ML estimates for materials that may not exist (not calculations).

ML-r2SCAN+rVV10 gives B:H glass (51 at.% B and 49 at.% H, 2.154 g/cc) (remark: a learned potential made the glass) an energy of formation of 0.11 eV atom⁻¹.
ML-r2SCAN+rVV10 gives Nb–Hf–Ti–O glass (13.1 at.% Nb, 12.1 at.% Hf, 5.9 at.% Ti and 68.8 at.% O) (remark: a learned potential made the glass) an energy of formation of -3.25 eV atom⁻¹.
ML-r2SCAN+rVV10 predicts that Sn–Ga–In–Hf–O glass (18.2 at.% Sn, 8.2 at.% Ga, 6.4 at.% In, 2.9 at.% Hf and 64.2 at.% O) (remark: a learned potential made the glass) has an energy of formation of -1.97 eV atom⁻¹.
ML-r2SCAN+rVV10 gives GeAsSbSe glass (atomic ratio Ge:As:Sb:Se = 18:27:8:47) (remark: a learned potential made the glass) an energy of formation of -0.09 eV atom⁻¹.